Ba1 Pt2(3 3 1) surface (No. 227)
functional: ML-r²SCAN+rVV10
surface energy: 1.21 J/m2